Estimates for ideal, clean interfaces

- nickel arsenide (10-11) (P63/mmc) grown on barium antimonate (11-20) (P-31m): ML-r2SCAN+rVV10 (remark: this method failed a lab check: work of separation) work of separation (WoS) 1.2 J/m^2
- P-31m SrSb2O6(10-11) on P42/nmc HfO2(100): ML-r2SCAN+rVV10 work of separation (WoS) 1.9 J/m^2
- niobium (100) (Im-3m) grown on Hf3Te2 (001) (I4/mmm): ML-r2SCAN+rVV10 work of separation (WoS) 1.6 J/m^2
- MgCu2 (111) (Fd-3m) grown on dititanium oxide (0001) (P-3m1): ML-r2SCAN+rVV10 work of separation (WoS) 4.1 J/m^2
- F-43m ScNiBi(110) on R-3m CdCN2(01-12): ML-r2SCAN+rVV10 work of separation (WoS) 1.3 J/m^2
- lanthanum fluorosulfide (101) (P4/nmm) grown on scandium(III) telluride (001) (Fddd): ML-r2SCAN+rVV10 work of separation (WoS) 0.7 J/m^2
- Sc3InN (110) (Pm-3m) grown on zirconium nitride (100) (Fm-3m): ML-r2SCAN+rVV10 work of separation (WoS) 1.8 J/m^2
- lanthanum tristannide (100) (Pm-3m) grown on boron arsenide (111)B (F-43m): ML-r2SCAN+rVV10 (remark: this method failed a lab check: work of separation) work of separation (WoS) 1.9 J/m^2
- ScNi2 (111) (Fd-3m) grown on ruthenium diboride (100) (Pmmn): ML-r2SCAN+rVV10 work of separation (WoS) 4.7 J/m^2
- zirconium ditelluride (0001) (P-3m1) grown on copper indium diselenide (110) (I-42d): ML-r2SCAN+rVV10 (remark: this method failed a lab check: work of separation) work of separation (WoS) 0.2 J/m^2
- Fm-3m Co2MnSi(110) on Fm-3m Co2FeAl(110): ML-r2SCAN+rVV10 work of separation (WoS) 5.6 J/m^2
- strontium hafnate (010) (Pnma) grown on K2MgH4 (001) (I4/mmm): ML-r2SCAN+rVV10 work of separation (WoS) 1.5 J/m^2
- P63/mmc Ru(10-10) on R-3c Ga2O3(01-12): ML-r2SCAN+rVV10 (remark: this method failed a lab check: work of separation) work of separation (WoS) 2.1 J/m^2
- diplatinum silicide (101) (I4/mmm) grown on technetium (0001) (P63/mmc): ML-r2SCAN+rVV10 work of separation (WoS) 3.5 J/m^2
- platinum (100) (Fm-3m) grown on AgScSe2 (10-10) (P-3m1): ML-r2SCAN+rVV10 (remark: this method failed a lab check: work of separation) work of separation (WoS) 2.3 J/m^2
- magnesium (10-11) (P63/mmc) grown on titanium diboride (0001) (P6/mmm): ML-r2SCAN+rVV10 work of separation (WoS) 3.3 J/m^2